Neural-network predictions for possibly hypothetical materials.

When Na3Tl4GeI3Br8 (space group P1) is calculated with ML-r2SCAN+rVV10, the hole effective mass is 1.32 m₀.